Machine-learning estimates for materials that may not exist.

crystal	space group	theory	remark	result
Y₉Lu₃Br₄O₁₂F₈	P-1, #2	ML-hybrid DFT (HSE06)	-	predicted least direct gap with spin-orbit coupling 5.58 eV
Pd5B2 on Si(001), with segregated Be	-	ML-r2SCAN with HSE06 band edges	this method failed a lab check	hole barrier 0.48 eV
Al₂P₃O₉F₃	P6₃/m, #176	ML-DFT (r2SCAN)	-	hole mass (in the ab plane) 15.8 m_e
Al₄Ni₂As₇ (aluminum nickel arsenide)	C2/m, #12	ML-DFT (r2SCAN)	-	interband ε2 (0.5 eV) 23.6
AgAsS₂	P2₁/c, #14	ML-DFT (r2SCAN)	-	mean longitudinal polar phonon 23.8 meV
La2Bi5Ag5	Pmmm	ML-DFT (r2SCAN)	-	resistivity times mean free path along best axis 19.5 ×10⁻¹⁶ Ω m²
SnSe₂S₂O₂	P1, #1	ML-DFT (r2SCAN)	-	r2SCAN gap without the coupling 1.30 eV
K3WI7	P4/mbm	ML-r2SCAN+U+rVV10 shifted to the HSE06 gap	-	refractive index at 589 nm (across c) 2.32